| crystal | theory | remark | hole barrier from the first layer into the second [eV] |
|---|---|---|---|
| junction between InAs₁₋ₓPₓ (x = 0.9375) and Cd₀.₆₈₇₅Mg₀.₃₁₂₅S₀.₈₇₅Se₀.₁₂₅, coherently strained to (001)-oriented Zn₀.₅Cd₀.₅Se | ML-HSE06 with spin–orbit coupling | this method failed a lab check | 1.12 |
| junction between gallium antimonide and Hg₀.₁₂₅Cd₀.₈₇₅S₀.₀₆₂₅Se₀.₈₇₅Te₀.₀₆₂₅, coherently strained to (001)-oriented In₀.₂₅Al₀.₇₅Sb | ML-HSE06 with spin–orbit coupling | this method failed a lab check | 1.19 |
| junction between ZnS₁₋ₓTeₓ (x = 0.5) and ZnₓCd₁₋ₓS (x = 0.5625), coherently strained to (001)-oriented GaAs | ML-HSE06 with spin–orbit coupling | this method failed a lab check | 1.16 |
| junction between gallium phosphide and gallium arsenide, coherently strained to (001)-oriented GaAs | ML-HSE06 with spin–orbit coupling | this method failed a lab check | -0.28 |
| junction between InₓAl₁₋ₓAs (x = 0.1875) and InAs₁₋ₓPₓ (x = 0.375), coherently strained to (001)-oriented InP | ML-HSE06 with spin–orbit coupling | this method failed a lab check | -0.28 |
| junction between In₀.₉₃₇₅Al₀.₀₆₂₅As₀.₈₇₅Sb₀.₁₂₅ and AlAs₁₋ₓSbₓ (x = 0.5625), coherently strained to (110)-oriented Al₀.₈₇₅Ga₀.₁₂₅Sb | ML-HSE06 with spin–orbit coupling | this method failed a lab check | 0.04 |
| MgS/InP on InP(001) | ML-HSE06 with spin–orbit coupling | this method failed a lab check | -1.80 |
| junction between ZnₓCd₁₋ₓS (x = 0.5625) and Zn₀.₁₈₇₅Mg₀.₈₁₂₅S₀.₉₃₇₅Te₀.₀₆₂₅, coherently strained to (110)-oriented Ge | ML-HSE06 with spin–orbit coupling | this method failed a lab check | 0.12 |
| junction between InₓGa₁₋ₓAs (x = 0.75) and AlₓGa₁₋ₓSb (x = 0.1875), coherently strained to (110)-oriented InP₀.₅₆₂₅Sb₀.₄₃₇₅ | ML-HSE06 with spin–orbit coupling | this method failed a lab check | -0.41 |
| junction between In₀.₁₂₅Al₀.₅₆₂₅Ga₀.₃₁₂₅N and In₀.₂₅Al₀.₃₇₅Ga₀.₃₇₅N, coherently strained to (0001)-oriented ZnO | ML-HSE06 with spin–orbit coupling | this method failed a lab check | -0.21 |
| junction between InₓGa₁₋ₓSb (x = 0.1875) and indium arsenide, coherently strained to (001)-oriented GaSb | ML-HSE06 with spin–orbit coupling | this method failed a lab check | 0.64 |
| junction between germanium and In₀.₅Al₀.₅As₀.₃₇₅P₀.₆₂₅, coherently strained to (001)-oriented InP | ML-HSE06 with spin–orbit coupling | this method failed a lab check | 1.09 |
| junction between Si₁₋ₓGeₓ (x = 0.59375) and Si₁₋ₓGeₓ (x = 0.125), coherently strained to (001)-oriented Si₀.₅Ge₀.₅ | ML-HSE06 with spin–orbit coupling | this method failed a lab check | 0.30 |
| junction between InₓGa₁₋ₓAs (x = 0.875) and In₀.₄₃₇₅Al₀.₀₆₂₅Ga₀.₅As, coherently strained to (001)-oriented ZnTe | ML-HSE06 with spin–orbit coupling | this method failed a lab check | -0.09 |
| junction between InₓAl₁₋ₓSb (x = 0.8125) and ZnₓMg₁₋ₓTe (x = 0.0625), coherently strained to (001)-oriented MgTe | ML-HSE06 with spin–orbit coupling | this method failed a lab check | 1.39 |
| In0.25Al0.75As0.375P0.625/In0.4375Al0.3125Ga0.25P on GaAs(110) | ML-HSE06 with spin–orbit coupling | this method failed a lab check | 0.00 |
| MgS0.8125Se0.1875/Si0.25Ge0.75 on Si0.5Ge0.5(001) | ML-HSE06 with spin–orbit coupling | this method failed a lab check | -2.34 |
| junction between In₀.₃₇₅Ga₀.₆₂₅As₀.₀₆₂₅Sb₀.₉₃₇₅ and In₀.₀₆₂₅Al₀.₂₅Ga₀.₆₈₇₅Sb, coherently strained to (001)-oriented In₀.₃₇₅Al₀.₆₂₅As | ML-HSE06 with spin–orbit coupling | this method failed a lab check | 0.17 |
| In0.5Ga0.5Sb/AlAs0.125Sb0.875 on InP(001) | ML-HSE06 with spin–orbit coupling | this method failed a lab check | 0.72 |
| junction between InₓGa₁₋ₓP (x = 0.8125) and GaP₁₋ₓSbₓ (x = 0.625), coherently strained to (001)-oriented InP | ML-HSE06 with spin–orbit coupling | this method failed a lab check | -0.75 |
| junction between AlₓGa₁₋ₓAs (x = 0.6875) and In₀.₅₆₂₅Ga₀.₄₃₇₅As₀.₂₅Sb₀.₇₅, coherently strained to (001)-oriented GaAs | ML-HSE06 with spin–orbit coupling | this method failed a lab check | -1.49 |
| In0.375Ga0.625Sb/In0.625Al0.0625Ga0.3125As on GaSb(001) | ML-HSE06 with spin–orbit coupling | this method failed a lab check | 0.61 |
| junction between mercuric oxide and gallium nitride, coherently strained to (0001)-oriented GaN | ML-HSE06 with spin–orbit coupling | this method failed a lab check | 0.52 |
| In0.625Ga0.375As0.125P0.875/Al0.4375Ga0.5625As on AlAs(001) | ML-HSE06 with spin–orbit coupling | this method failed a lab check | -0.08 |